Compound  Space group  Functional  G-modulus [GPa]
MgAu3Ga  Cm  ML-r2SCAN  23.9